Estimates, from a fitted model

Columns: ML-estimated work function [eV]; ML-estimated Debye temperature θ_D [K]; ML-estimated thermal conductivity [W/(m K)]; ML-estimated formation enthalpy [eV/atom]
Rb<sub>4</sub>(TbTe<sub>5</sub>)<sub>3</sub> | 3.5, 165, 0.86, -0.98
La<sub>0.8</sub>Ca<sub>0.2</sub>B<sub>6.09</sub> | 2.7, 776, 65, -0.49
Bi<sub>1.7</sub>Cr<sub>0.3</sub>S<sub>3</sub> | 4.9, 199, 0.73, -0.40
Sr2Zr3Te8 | 4.5, 181, 0.78, -1.31
TaP<sub>5</sub> | 4.9, 394, 6.1, -0.38
ScBr<sub>12</sub> | 5.5, 110, 0.75, -0.67
YB5.67P0.2 | 4.9, 727, 35.1, -0.48
Cs<sub>0.25</sub>K<sub>0.75</sub> | 2.1, 67.0, 40.6, -0.01
Sc<sub>17</sub>Si<sub>4</sub> | 3.3, 400, 3.37, -0.50
Y<sub>0.08</sub>La<sub>0.92</sub>B<sub>5.86</sub> | 3.0, 733, 92, -0.54
Cs2SeBr6 | 5.1, 125, 0.498, -1.08
SnTe2 | 5.1, 153, 1.66, -0.21
P<sub>0.94</sub>N<sub>0.06</sub> | 4.7, 318, 8.3, -0.01
OH<sub>6</sub>NCuBr<sub>3</sub> | 5.1, 205, 1.04, -0.64
Dy0.85Gd0.15 | 3.2, 176, 7.4, -0.06
Mn<sub>2.94</sub>Ta<sub>0.06</sub>SnC | 4.3, 364, 6.1, -0.13
KErGe [P-62m] | 2.2, 225, 1.62, -0.56
GaSn<sub>3</sub>PS<sub>7</sub> | 5.2, 214, 0.88, -0.51
La0.2Ca0.8B6 | 2.6, 866, 17.0, -0.44
RbBe<sub>3</sub>Fe<sub>2</sub>As<sub>8</sub> | 3.7, 309, 3.09, -0.28
Cl<sub>0.15</sub>P<sub>0.85</sub> | 5.0, 262, 3.64, -0.17
RuO6 | 6.3, 202, 2.65, -0.45
RhV<sub>2</sub> [P6<sub>2</sub>22] | 4.4, 402, 13.8, -0.27
Rb<sub>3</sub>SeI<sub>7</sub> | 4.8, 102, 0.386, -0.89